ML-r2SCAN gives NaLiMnSe2 (P3m1) a mean lattice thermal conductivity with one isotope of each element at 300 K by the Boltzmann equation in r2SCAN of 2.54 W/(m K).

ML-r2SCAN gives Ag2ZnSnS4 (Pmn21) (at 300 K) an isotopically pure lattice thermal conductivity of 1.21 W/(m K).

ML-r2SCAN+U predicts that Fe2VO4(AsO4) (Amm2) (at T = 300 K) has an isotopically pure lattice thermal conductivity of 5.6 W/(m K).

ML-r2SCAN predicts that CaTiNi2As2 (I-42d) (temperature: 300) has a mean lattice thermal conductivity with one isotope of each element at 300 K by the Boltzmann equation in r2SCAN of 4.5 W/(m K).

ML-r2SCAN+rVV10 predicts that Ba2CdO3 (Pnma) (temperature: 300) has a mean lattice thermal conductivity with one isotope of each element at 300 K by the Boltzmann equation in r2SCAN of 2.58 W/(m K).

ML-r2SCAN predicts that Cd2ZrGe2O8 (P42/mbc) (at T = 300 K) has an isotopically pure lattice thermal conductivity of 2.86 W/(m K).

ML-r2SCAN predicts that In7AlAs8 (Cm) (at 300 K) has an isotopically pure lattice thermal conductivity of 14.5 W/(m K).

ML-r2SCAN+rVV10 gives CaSnS3 (P21/c) (at T = 300 K) an isotopically pure lattice thermal conductivity of 0.97 W/(m K).

ML-r2SCAN+rVV10 predicts that HgZn4Te5 (P3m1) (at T = 300 K) has an isotopically pure lattice thermal conductivity of 2.79 W/(m K).

ML-r2SCAN gives NaCuVO4 (Imma) (at T = 300 K) an isotopically pure lattice thermal conductivity of 3.7 W/(m K).

ML-r2SCAN+rVV10 gives Cs3ZnGa4AgTe9 (P21/c) (at T = 300 K) an isotopically pure lattice thermal conductivity of 0.33 W/(m K).

ML-r2SCAN+U predicts that NiAl2O3(O2) (C2/c) (at T = 300 K) has an isotopically pure lattice thermal conductivity of 27.9 W/(m K).

ML-r2SCAN predicts that NaLi17O9 (Imm2) (at 300 K) has an isotopically pure lattice thermal conductivity of 5.1 W/(m K).

ML-r2SCAN predicts that RaS2 (Pnnm) (temperature: 300) has a mean lattice thermal conductivity with one isotope of each element at 300 K by the Boltzmann equation in r2SCAN of 2.13 W/(m K).

ML-r2SCAN predicts that Sr2CaWO6 (P63mc) has a mean lattice thermal conductivity with one isotope of each element at 300 K by the Boltzmann equation in r2SCAN of 2.17 W/(m K).

ML-r2SCAN gives CdZn4Te5 (Pmma) a mean lattice thermal conductivity with one isotope of each element at 300 K by the Boltzmann equation in r2SCAN of 5.6 W/(m K).

ML-r2SCAN+rVV10 predicts that InAl2As3 (I-4m2) (temperature: 300) has a mean lattice thermal conductivity with one isotope of each element at 300 K by the Boltzmann equation in r2SCAN of 24.1 W/(m K).

ML-r2SCAN+U predicts that Pb2CrO4Cl (Pbcm) (at T = 300 K) has an isotopically pure lattice thermal conductivity of 1.63 W/(m K).

ML-r2SCAN+U predicts that Ti2NbVCu2O11 (R-3) (at T = 300 K) has an isotopically pure lattice thermal conductivity of 3.4 W/(m K).

ML-r2SCAN+rVV10 predicts that SrCa2Te3 (Immm) (at T = 300 K) has an isotopically pure lattice thermal conductivity of 7.2 W/(m K).

ML-r2SCAN+rVV10 predicts that MnHg2CdS4 (I-42m) has a mean lattice thermal conductivity with one isotope of each element at 300 K by the Boltzmann equation in r2SCAN of 0.93 W/(m K).

ML-r2SCAN predicts that MnNpO4(OH)2 (P-1) (at T = 300 K) has an isotopically pure lattice thermal conductivity of 6.2 W/(m K).

ML-r2SCAN gives Ba3PbSe4 (Pmmm) a mean lattice thermal conductivity with one isotope of each element at 300 K by the Boltzmann equation in r2SCAN of 1.89 W/(m K).

ML-r2SCAN+rVV10 gives K2CaTlB3Se9 (P21/m) (at T = 300 K) an isotopically pure lattice thermal conductivity of 0.36 W/(m K).